# Approximate values from a learned model for known or invented materials (not simulated directly)

Q: What does ML-DD-RSH-CAM give for an O_{i} center in cubic Gd2O3 (remark: further charges may be stable)?
A: The (1+/0) donor level above the valence band is 1.5 eV.

Task: estimate the ML-r²SCAN with HSE06 band edges result for an As_{S} center in LiAlSiS4 (No. 112) (remark: further charges may be stable).
Answer: (1+/0) donor level above the valence band 1.2 eV

Q: What does ML-DD-RSH-CAM give for a V_{O} center in Sr4LuTaO8 (No. 65) (remark: further charges may be stable)?
A: The (1+/0) donor level above the valence band is 5.1 eV.

Q: What does ML-HSE06 give for a Co_{Sc} center in AgScSe2 (No. 164) (remark: further charges may be stable)?
A: The (1+/0) donor level above the valence band is 0.0 eV.

Q: What does ML-HSE06 give for a Vac_{O} center in Ba2V2TeO9 (No. 2) (remark: further charges may be stable)?
A: The (1+/0) donor level above the valence band is 3.1 eV.

Task: estimate the ML-HSE06 result for a Ti_{Ta} center in weberite-type Y3TaO7 (No. 20) (remark: further charges may be stable).
Answer: (1+/0) donor level above the valence band 0.7 eV

Task: estimate the ML-HSE06 result for a Ga_{i} center in Ga2LuN3 (No. 44) (remark: further charges may be stable).
Answer: (1+/0) donor level above the valence band 2.6 eV

Q: What does ML-r²SCAN with HSE06 band edges give for a H_{i} center in AlVO4 (No. 2) (remark: further charges may be stable)?
A: The (1+/0) donor level above the valence band is 3.0 eV.

Task: estimate the ML-r²SCAN with HSE06 band edges result for an Al_{Zn} center in ZnCN2 (No. 122) (remark: further charges may be stable).
Answer: (1+/0) donor level above the valence band 3.6 eV

Task: estimate the ML-HSE06 result for a Cr_{Mg} center in BiMgVO5 (No. 14) (remark: further charges may be stable).
Answer: (1+/0) donor level above the valence band 3.6 eV

Q: What does ML-DD-RSH-CAM give for interstitial H in PdSeO3 (C2/m) (remark: further charges may be stable)?
A: The (1+/0) donor level above the valence band is 2.4 eV.

Task: estimate the ML-DD-RSH-CAM result for a Se_{Bi} center in Bi2SeS2 (No. 156) (remark: further charges may be stable).
Answer: (1+/0) donor level above the valence band 0.8 eV